Values estimated by a neural network for known or invented materials (not calculations)

At the ML-DFT (r2SCAN) level, SrTbV4Sn2 (space group P-6m2) shows a color coordinate L* of 74.0.

At the ML-DFT (r2SCAN) level, Ti3Mg2SnNi (space group Imm2) shows a color coordinate L* of 77.6.

At the ML-DFT (r2SCAN) level, GaCu9Au9 (space group P4/mmm) shows a color coordinate L* of 84.3.

According to ML-DFT (r2SCAN), Zn2AuMg4Ba (space group #166) has a color coordinate L* of 87.5.

At the ML-DFT (r2SCAN) level, Al5Zn7CuAg5 (space group R-3m) shows a color coordinate L* of 89.2.

According to ML-DFT (r2SCAN), Pt3Ca7 (space group #62) has a color coordinate L* of 81.9.

At the ML-DFT (r2SCAN) level, Ti2VSiN (space group #123) shows a color coordinate L* of 78.5.

According to ML-DFT (r2SCAN), Pd2Ni7Zr3 (space group #166) has a color coordinate L* of 82.6.

According to ML-DFT (r2SCAN), PtMgGa4 (space group I4/mcm) has a color coordinate L* of 83.2.

According to ML-DFT (r2SCAN), TaHfNAs (space group #187) has a color coordinate L* of 75.7.

According to ML-DFT (r2SCAN), RhTi4C2S (space group #187) has a color coordinate L* of 76.0.

At the ML-DFT (r2SCAN) level, Al4Pt2NiLa (space group #166) shows a color coordinate L* of 74.7.

At the ML-DFT (r2SCAN) level, SnIn2Rh2CeLa3 (space group #38) shows a color coordinate L* of 77.0.

According to ML-DFT (r2SCAN), Li4YBaP4 (space group #123) has a color coordinate L* of 56.3.

At the ML-DFT (r2SCAN) level, GaIr6Y2 (space group #225) shows a color coordinate L* of 81.0.

According to ML-r²SCAN+rVV10, SnNd3As (space group #221) has a color coordinate L* of 72.8.

At the ML-DFT (r2SCAN) level, Ba4Sc4Al3Co (space group Immm) shows a color coordinate L* of 76.0.

At the ML-DFT (r2SCAN) level, Y2VH9 (space group I4/mcm) shows a color coordinate L* of 57.1.

At the ML-DFT (r2SCAN) level, MnRhCuSi (space group F-43m) shows a color coordinate L* of 71.3.

At the ML-DFT (r2SCAN) level, La5In2Cu9Ge8Ir12 (space group #71) shows a color coordinate L* of 76.0.

According to ML-DFT (r2SCAN), SnRhCa4 (space group #15) has a color coordinate L* of 75.1.

According to ML-DFT (r2SCAN), Sn2Ag4MgZr (space group #166) has a color coordinate L* of 79.8.

At the ML-DFT (r2SCAN) level, PtMo5Mn6 (space group #71) shows a color coordinate L* of 81.8.

According to ML-r²SCAN+rVV10, Sn2Eu2SbPCl2 (space group #8) has a color coordinate L* of 65.6.

According to ML-DFT (r2SCAN), Ag4Al (space group Fdd2) has a color coordinate L* of 88.2.

According to ML-DFT (r2SCAN), MoGeSi4 (space group #123) has a color coordinate L* of 76.8.

According to ML-DFT (r2SCAN), Pd3AgHf2 (space group P4/mmm) has a color coordinate L* of 67.7.

At the ML-DFT (r2SCAN) level, PtTa3C2 (space group #194) shows a color coordinate L* of 80.7.

At the ML-DFT (r2SCAN) level, RhY3N3 (space group #12) shows a color coordinate L* of 62.5.

At the ML-DFT (r2SCAN) level, In3Co2Ti2Hf (space group #38) shows a color coordinate L* of 78.9.

At the ML-DFT (r2SCAN) level, InTaHf2 (space group #123) shows a color coordinate L* of 74.1.

According to ML-DFT (r2SCAN), Ba4Zn4B4Ru3Rh2 (space group #63) has a color coordinate L* of 73.2.